Rough figures, taken from calculations and perturbed at random.

Note that the approximate r²SCAN activation energy for diffusion for V_Rh-mediated Sn_Rh diffusion in Rh (No. 225, fcc) is 4.16 eV.
For the activation energy for diffusion of vanadium migration by the vacancy mechanism in Pt (Fm-3m, fcc, on Pt's site, paired with a vacancy of Pt) (remark: In r2SCAN the guest polarises the host, so that the supercell has 14 Bohr magnetons at the lowest form, and 4 at the saddle), approximate r²SCAN yields 2.1 eV.
If approximate r²SCAN is used for V_Co-mediated Sn_Co diffusion in Co (No. 194, hcp), the resulting activation energy for diffusion is 2.29 eV.
Modelling V_Ni-mediated Ru_Ni diffusion in Ni (No. 225, fcc) with approximate r²SCAN, one finds that the activation energy for diffusion is 2.60 eV.
The approximate r²SCAN value of the activation energy for diffusion for V_Cu-mediated Zr_Cu diffusion in Cu (No. 225, fcc) is about 1.31 eV.
